Machine-learning estimates, not calculations

At the surrogate r2SCAN+rVV10 level, TlErS2(0001) covered by AuSn4(010) (remark: this method failed a lab check: work of separation) shows a separation work of 0.28 J m⁻².